Estimates from a network trained on simulations for materials that may not exist (not calculations)

Be6Cd2InO9 [P1] | ML-HSEsol | predicted VBM–CBM gap 1.52 eV
PtY6 (0001) surface [R-3m] | an ML model of the study of adsorption in HSE06 (starting from r2SCAN's structures) | hybrid-DFT (HSE06) adsorption energy for *H -1.18 eV
S7Si2Y2 [Pnma] | ML-r²SCAN | static dielectric constant 10.5
GaSrZn11 (20-1) surface [C2/m] | ML-RPBE | RPBE-calculated adsorption energy E_ads for OH -0.61 eV
Si1−xSnx (x = 0.0625)–Ge heterointerface, strained to GaAs (110) | ML-HSE06+SOC (remark: this method failed a lab check) | valence band offset E_v(Si0.9375Sn0.0625) − E_v(Ge) -0.50 eV
a-(Nb2O5)0.512(TeO2)0.288(Ta2O5)0.088(ZnO)0.112 | ML-r2SCAN+rVV10 (remark: a learned potential made the glass) | ΔE_form -2.54 eV per atom
Co2Fe4GaP [P1] | ML-r²SCAN | shear modulus μ 71 GPa
Ac14Al35Cd21PbTe2 [P4mm] | ML-r²SCAN | shear modulus μ 37.8 GPa
orthorhombic Ca2Ge, Li replacing Ca | ML-r2SCAN with HSE06 band edges (remark: further charges may be stable) | (1-/0) defect level above the top of the valence band 0.00 eV
CaO6Ta2 [Pmc2_1] | ML-r²SCAN | electronic contribution to the dielectric constant from r2SCAN 4.67
Ag2Cs3F6 (107) surface [I4/mmm] | ML-r2SCAN+rVV10 | E_vac − E_F 4.71 eV
P-62m Yb3Si5(10-10)/Pbcn CaNb2O6(100) | ML-r2SCAN+rVV10 with HSE06 band edges (remark: this method failed a lab check) | n-type barrier height 0.95 eV
HfPt3 on InAlAs2(001) | ML-r2SCAN with HSE06 band edges (remark: this method failed a lab check) | n-type barrier height 0.64 eV
W(110) in contact with GeO2(100) (rutile type) | ML-r2SCAN+rVV10 with HSE06 band edges | n-type barrier height 0.27 eV
AgBiH6KLi [R3m] | ML-r²SCAN | electron effective mass m* 0.46 m_0
Ca3NbSe4 [P-43m] | ML-r2SCANh | formation energy from the elements -1.61 eV per atom
a-(Ta2O5)0.568(Al2O3)0.127(BaO)0.22(WO3)0.085 | ML-r²SCAN (remark: a learned potential made the glass) | static dielectric constant 15.3
TiSeS [P-3m1] | ML-r2SCAN+rVV10, quasi-harmonic to first order | r²SCAN orientation-averaged coefficient of linear thermal expansion at 300 K 17.0 ppm/°C
monolayer SnSe2 on NiAl(110) | ML-r2SCAN+rVV10 with HSE06 band edges (remark: this method failed a lab check) | n-type barrier height 0.36 eV
Ir2Si/GaSb(100) interface | ML-r2SCAN with HSE06 band edges (remark: this method failed a lab check) | n-type barrier height 0.40 eV
PdY/HfO2 interface | ML-r²SCAN (remark: a learned potential made the glass; this method failed a lab check) | effective gate work function φ_m,eff 3.39 eV
Co14Ni7Rh9W6 [P4/mmm] | ML-r²SCAN | plasma energy ħω_p 2.94 eV
bromine in hexagonal close-packed cobalt at 400 K | ML-r²SCAN | grain boundary segregation free energy -1.16 eV
InAs1−xPx (x = 0.375)–AlAs1−xSbx (x = 0.8125) heterointerface, strained to InAs (110) | ML-HSE06+SOC (remark: this method failed a lab check) | conduction band offset E_c(AlAs0.1875Sb0.8125) − E_c(InAs0.625P0.375) 1.22 eV
CoLiS2 (0001) surface [R-3m], from the bulk band edges | ML-r²SCAN | ionization potential 3.17 eV
LaAlxSc1−xO3 (x = 0.75)–KTaO3 heterointerface, strained to SrTiO3 (001) | an ML model of a dielectric-dependent hybrid+SOC (remark: this method failed a lab check) | valence band offset E_v(LaAl0.75Sc0.25O3) − E_v(KTaO3) 0.19 eV
GaLa2O10VY2 [Cm], neutral O vacancy defect, O-rich | ML-r²SCAN | energy of formation 3.83 eV
P63/mmc Hf3Al3C5(0001) on P63/mmc WS2(0001), fit 2 | ML-r2SCAN+rVV10 (remark: this method failed a lab check) | work of separation per unit area 1.24 J/m^2
Al2Cu8Ga [P-6m2] | ML-r²SCAN | electron-phonon resistivity at 300 K 5.9 micro-ohm cm
Ge [Fd-3m], Nd at a substitutional site | an ML model of the study of a defect (r2SCAN, against HSE06's band edges) (remark: further charges may be stable) | defect formation energy E_f (E_F at midgap, most favorable chemical potentials) 3.47 eV
GaAs1−xSbx (x = 0.8125)–InxAl1−xSb (x = 0.3125) heterointerface, strained to InP (001) | ML-HSE06+SOC (remark: this method failed a lab check) | conduction band offset E_c(In0.3125Al0.6875Sb) − E_c(GaAs0.1875Sb0.8125) 0.11 eV
PtS2 [C2/c], Pt_S–S_Pt double antisite, charge: 0 | ML-r²SCAN | formation energy of a close antisite pair 3.53 eV